Estimated by a model fitted to DFT

Compound & Symmetry & Case & Theory & Result \\
\hline
2H-MoS₂ & - & complex of Nb replacing Mo and the vanadium interstitial & ML-estimated HSE06 & binding energy of the complex (isolated defects minus complex) for neutral pair from neutral constituents 1.82 eV \\
wurtzite AlN & P63mc & Se on N's site next to Si on Al's site & ML-estimated HSE06 & binding energy of the complex (isolated defects minus complex) for neutral pair from neutral constituents 1.76 eV \\
diamond cubic Si & Fd-3m & Oᵢ–Oᵢ center & ML-predicted HSE06 & binding energy of the complex (isolated defects minus complex) for (Oᵢ-Oᵢ)⁰ formed from Oᵢ⁰ + Oᵢ⁰ 0.64 eV \\
anatase O₂Ti & I4₁/amd & In_Ti–Ni_Ti center & estimated HSE06 & binding energy of the complex (isolated defects minus complex) for (In_Ti-Ni_Ti)⁺ formed from In_Ti⁺ + Ni_Ti⁰ 0.5 eV \\
beta-CSi & - & P_Si–Ti_Si center & ML-estimated HSE06 & binding energy of the complex (isolated defects minus complex) for neutral pair from neutral constituents 0 eV \\
wurtzite GaN & P63mc & K on Ga's site next to Mg on Ga's site & ML-predicted HSE06 & binding energy of the complex (isolated defects minus complex) for (K_Ga-Mg_Ga)⁺ formed from K_Ga⁺ + Mg_Ga⁰ 1.11 eV \\
alpha-Al2O3 & R-3c & As on Al's site next to Zr on Al's site & estimated HSE06 & binding energy of the complex (isolated defects minus complex) for (As_Al-Zr_Al)³⁺ formed from As_Al²⁺ + Zr_Al⁺ -0.7 eV \\
quartz (O₂Si) & P3₂21 & Ga_Si–Crᵢ center & ML-predicted HSE06 & binding energy of the complex (isolated defects minus complex) for (Ga_Si-Crᵢ)⁻ formed from Ga_Si⁻ + Crᵢ⁰ 0.41 eV \\